Surrogate-model predictions for possibly hypothetical materials (not first-principles results).

crystal; symmetry; method; effective mass of a hole (m*h) [m_0]
Be2ZnHgSe4 (beryllium zinc mercury selenide); No. 2; ML-r²SCAN; 0.69
C5H5Cl2O3; No. 60; ML-r2SCAN+rVV10; 6.8
KAgCu2Cl4 (potassium silver copper chloride); No. 23; ML-r2SCAN+rVV10; 1.21
K3PdO2 (potassium palladium oxide); No. 58; ML-r²SCAN; 17.1
Cs3(HF2)F2; Pmmn; ML-r2SCAN+rVV10; 6.0
Na2RaNb2O7 (sodium radium niobium oxide); No. 139; ML-r²SCAN; 2.98
MnSb2Sc6Se13; No. 11; ML-r2SCAN+rVV10; 1.53
Cs6U5O12(AsO4)4; P-1; ML-r²SCAN; 17.4
Mn3V2O8 (manganese vanadium oxide); No. 82; ML-r2SCAN+U; 6.2
ClTe; No. 12; ML-r2SCAN+rVV10; 0.92
CaUV9Au2Se12; C2/m; ML-r²SCAN; 5.3
Ac2ZnO4 (actinium zinc oxide); No. 2; ML-r²SCAN; 3.04
AgScS2 (silver scandium sulfide); No. 160; ML-r2SCAN+rVV10; 0.75
BaZrGe2O7; P21/c; ML-r²SCAN; 6.1
Pb6WO6(BO3)2; Cmcm; ML-r²SCAN; 1.63
Mg3O10SiV2; No. 186; ML-r²SCAN; 5.7